ML-r²SCAN gives Ba2NbS(AsS4)2F (space group P2_1, No. 4) a largest shear component of the piezoelectric strain tensor of 7.4 pC/N.
ML-r²SCAN gives Cd3Si2Sn3Rh6O22 (space group C2, No. 5) a largest shear component of the piezoelectric strain tensor of 9.3 pC/N.
ML-r²SCAN gives ordered MgSi0.5Ge0.5P2 (space group I-4, No. 82) a largest shear component of the piezoelectric strain tensor of 4.5 pC/N.
ML-r²SCAN predicts that Pt4OS3 (space group P-4m2, No. 115) has a largest shear component of the piezoelectric strain tensor of 2.80 pC/N.